Learned estimates of DFT results for materials that may not exist (not calculations).

Task: estimate the ML-r²SCAN result for DyCu4In4 (space group P63/mmc).
Answer: resistivity at 300 K 14.9 μΩ cm

Task: estimate the ML-r²SCAN result for V2CH (space group P-3m1).
Answer: resistivity at 300 K 11.5 μΩ cm

Task: estimate the ML-r²SCAN result for MgCu2Si (space group Imm2).
Answer: resistivity at 300 K 11.6 μΩ cm

Q: What does ML-PBEsol+SOC give for CaPt2Al2 (space group I4/mmm)?
A: The resistivity at 300 K is 13.7 μΩ cm.

Task: estimate the ML-r²SCAN result for Au10Ge3Mg12NbPd (space group P4/m).
Answer: resistivity at 300 K 18.8 μΩ cm

Q: What does ML-r²SCAN give for Ba12Fe2N12Sc6Zn (space group I4/mmm)?
A: The resistivity at 300 K is 98 μΩ cm.

Task: estimate the ML-GGA-PBEsol result for ordered YGa0.5Al2.5 (space group Amm2).
Answer: resistivity at 300 K 16.8 μΩ cm

Task: estimate the ML-r²SCAN result for AgInMg2 (space group Fm-3m).
Answer: resistivity at 300 K 7.9 μΩ cm

Q: What does ML-r²SCAN give for CaTi3 (space group P-6m2)?
A: The resistivity at 300 K is 67 μΩ cm.

Q: What does ML-PBEsol+SOC give for Mo2Nb3W2 (space group R-3m)?
A: The resistivity at 300 K is 5.9 μΩ cm.

Q: What does ML-PBEsol+SOC give for ThBi2In2 (space group P4/nmm)?
A: The resistivity at 300 K is 55 μΩ cm.

Q: What does ML-r²SCAN give for HfSn4V (space group I4/mcm)?
A: The resistivity at 300 K is 68 μΩ cm.

Q: What does ML-PBEsol+SOC give for PtTa (space group Pmma)?
A: The resistivity at 300 K is 19.0 μΩ cm.

Task: estimate the ML-GGA-PBEsol result for NPW3 (space group Cmcm).
Answer: resistivity at 300 K 56 μΩ cm

Task: estimate the ML-r²SCAN result for SnSi7 (space group Cmcm).
Answer: resistivity at 300 K 40.8 μΩ cm

Task: estimate the ML-r²SCAN result for ZrPdIn (space group P-62m).
Answer: resistivity at 300 K 81 μΩ cm

Q: What does ML-r²SCAN give for Hf3GaN (space group Cmcm)?
A: The resistivity at 300 K is 30.3 μΩ cm.

Task: estimate the ML-r²SCAN result for AlAu3 (space group P4/mmm).
Answer: resistivity at 300 K 9.1 μΩ cm

Q: What does ML-r²SCAN give for C3Hf2Ti2 (space group R3m)?
A: The resistivity at 300 K is 23.7 μΩ cm.

Task: estimate the ML-r²SCAN result for ordered ZrTe0.75S0.25 (space group P-1).
Answer: resistivity at 300 K 106 μΩ cm

Task: estimate the ML-r²SCAN result for BiSc3TeY (space group P4/mmm).
Answer: resistivity at 300 K 57 μΩ cm

Q: What does ML-r²SCAN give for CuDyZn3 (space group I4mm)?
A: The resistivity at 300 K is 16.6 μΩ cm.

Task: estimate the ML-r²SCAN result for AsGaNi2 (space group Cmcm).
Answer: resistivity at 300 K 15.3 μΩ cm

Q: What does ML-r²SCAN give for Bi4IrNi (space group F-43m)?
A: The resistivity at 300 K is 54 μΩ cm.